Machine-learning estimates, not calculations

| compound | functional | remark | W_sep [J m-2] |
|---|---|---|---|
| fcc Ag (100) with an AlB2-type YSi2 (11-20) overlayer | surrogate r²SCAN+rVV10 | - | 1.65 |
| tetragonal Zr3GeO8 (103) with an antifluorite Na2Te (111) overlayer | surrogate r²SCAN+rVV10 | - | 0.92 |
| cubic TiRu (100) with an orthorhombic V6Si5 (110) overlayer | surrogate r²SCAN+rVV10 | - | 4.78 |
| La(001) on Ni2Si(100) (Co2Si structure) | surrogate r²SCAN+rVV10 | this method has passed no lab check, and failed one on pairs that react | 3.2 |
| bcc Li (100) with a B2 HoRh (110) overlayer | surrogate r²SCAN+rVV10 | - | 1.67 |
| orthorhombic PdF4 (010) with a fcc Co (110) overlayer | surrogate r²SCAN+rVV10 | this method failed a lab check: work of separation | 3.81 |
| C2/m Pt3Si(11-1) on C2/m NbTe2(20-1) | surrogate r²SCAN+rVV10 | - | 1.24 |
| rock-salt ThSe (100) with a hexagonal SrPd5 (10-10) overlayer | surrogate r²SCAN+rVV10 | - | 3.23 |
| tetragonal BaSrTi2O6 (100) [perovskite (110)] with an orthorhombic SrHfO3 (010) overlayer | surrogate r²SCAN+rVV10 | - | 1.34 |
| rhombohedral KTbS2 (0001) with a tetragonal AgGaSe2 (101) overlayer | surrogate r²SCAN+rVV10 | - | 0.28 |
| fluorite-type PtIn2 (110) with a hexagonal Cr2AlC (0001) overlayer | surrogate r²SCAN+rVV10 | - | 3.27 |
| tetragonal Nb5Se4 (110) with a tetragonal Zr2Ni (110) overlayer | surrogate r²SCAN+rVV10 | - | 2.34 |
| cubic ScAl3 (110) with an orthorhombic ScGe2 (021) overlayer | surrogate r²SCAN+rVV10 | - | 2.5 |
| Pm-3n Nb3Pt(110) on I41/amd Sn(101) | surrogate r²SCAN+rVV10 | - | 3.44 |
| AlB2-type ThNi2 (0001) with a hexagonal Ti (0001) overlayer | surrogate r²SCAN+rVV10 | - | 4.76 |
| rhombohedral Sr3P2O8 (0001) with a cubic ScPt3 (111) overlayer | surrogate r²SCAN+rVV10 | this method failed a lab check: work of separation | 1.23 |
| tetragonal Sn (100) with an orthorhombic TiSi (001) overlayer | surrogate r²SCAN+rVV10 | - | 1.71 |
| fcc Pb (100) with a cubic TmAu (111) overlayer | surrogate r²SCAN+rVV10 | - | 1.78 |
| tetragonal Zr3Ge (100) with a cubic TaIr3 (100) overlayer | surrogate r²SCAN+rVV10 | - | 5.19 |
| P6/mmm YGa2(0001) on I4/mcm TiSb2(112) | surrogate r²SCAN+rVV10 | - | 2.27 |
| tetragonal VNi3 (101) with a fcc Ni (111) overlayer | surrogate r²SCAN+rVV10 | - | 5.03 |
| tetragonal CdSnAs2 (101) with a CrB-type TaB (010) overlayer | surrogate r²SCAN+rVV10 | this method failed a lab check: work of separation | 3.05 |
| orthorhombic Pd2B (010) with a cubic TaN (100) overlayer | surrogate r²SCAN+rVV10 | - | 2.34 |
| trigonal BaMg2Bi2 (0001) with a tetragonal AgLaOS (102) overlayer | surrogate r²SCAN+rVV10 | - | 0.99 |
| rhombohedral NaScO2 (0001) with a hexagonal Cr2AlC (0001) overlayer | surrogate r²SCAN+rVV10 | this method failed a lab check: work of separation | 0.7 |
| orthorhombic PdSi (011) with a rhombohedral Ni3Se2 (10-11) overlayer | surrogate r²SCAN+rVV10 | - | 1.45 |
| cubic RuAl (110) with a bcc K (100) overlayer | surrogate r²SCAN+rVV10 | - | 1.21 |
| Pd (111)/Mg-terminated MgB2 (0001) interface | surrogate r²SCAN+rVV10 | this method has passed no lab check, and failed one on pairs that react | 4.05 |
| Sc (0001)/MgWO4 (−111) interface | surrogate r²SCAN+rVV10 | this method failed a lab check: a work of adhesion's change between two substrates | 3.11 |
| Sb (0001)/YB-terminated YB2 (11−21) interface | surrogate r²SCAN+rVV10 | this method has passed no lab check, and failed one on pairs that react | 0.91 |
| Mo (110)/LaAlO3 (11−20) interface | surrogate r²SCAN+rVV10 | this method failed a lab check: a work of adhesion's change between two substrates | 1.87 |
| olivine-type BeAl2O4 (010) with a cubic ScSb (100) overlayer | surrogate r²SCAN+rVV10 | this method failed a lab check: work of separation | 0.93 |